crystalline MoZrC2 on amorphous Al2O3 was studied in ML-r²SCAN (remark: a learned potential made the glass; this method failed a lab check), where its effective work function equals 4.0 eV. ZrMo₂S₈ [Pmmn, #59] was studied in ML-HSE06, where its electronic permittivity equals 7.9. Within ML-r²SCAN, IrRu on a-Al₂O₃ (remark: a learned potential made the glass) is found to have a unrelaxed work of separation of 1.6 J/m². Within an ML model of a dielectric-dependent hybrid + spin-orbit coupling, the SrSn₀.₂₅Ti₀.₇₅O₃/LaGa₀.₂₅Sc₀.₇₅O₃ heterojunction on Ba₀.₅Sr₀.₅HfO₃(001) (remark: this method failed a lab check) is found to have an electron barrier from the first layer into the second of 2.5 eV. Po₉Mo₂Pt₄ [P3m1, #156] was studied in ML-r2SCAN+rVV10, where its predicted band gap equals 0.0 eV. Within ML-r2SCAN+rVV10, the Ga_Sb + Sb_Ga antisite pair in Ga₂SbP [I4̄2d, #122] (charge: 0) is found to have an energy to exchange two nearby atoms of 1.7 eV. The Mo_Sb + Sb_Mo antisite pair in Sb₂Mo₂Se₂S [P1, #1] (charge: 0) was studied in ML-r²SCAN, where its energy to exchange two nearby atoms equals 4.8 eV. Within ML-r²SCAN, a (112) slab of Y₂Ni₄AsP₃ [P4̄m2, #115] is found to have a work function of 4.1 eV. the GaN(0001)/Ti₂In₅ interface was studied in ML-r²SCAN, where its interface energy equals 0.7 J/m². F4̄3m ZrCoBi(110) on P3̄m1 SrMg₂N₂(0001) was studied in ML-r2SCAN+rVV10 with HSE06 band edges, where its valence offset (film less substrate) equals 0.9 eV. amorphous Ga-In-Zn-O (cation ratio Ga:In:Zn = 47:31:22) was studied in ML-r2SCAN+rVV10 (remark: a learned potential made the glass), where its Young's modulus equals 106 GPa. Within ML-r²SCAN, a (301) slab of Al₃Se₅ [Pnnm, #58] is found to have an ionization potential of 5.8 eV. SrScMnTeSe₂ [Cmcm, #63] was studied in ML-r2SCAN+rVV10, where its mean electron effective mass equals 1.2 electron masses. Within ML-HSE06, AlVO₄ [Pbcn, #60] is found to have a predicted band gap of 3.4 eV. Within ML-r²SCAN, IrTi on a-Al₂O₃, with 2 interfacial O atoms per nm² (remark: a learned potential made the glass) is found to have a unrelaxed work of separation of 3.0 J/m². Within ML-r2SCAN+rVV10 with HSE06 band edges, the Ir(111)/ZnAl₂O₄(001) (spinel type) interface is found to have an electron barrier of 3.1 eV.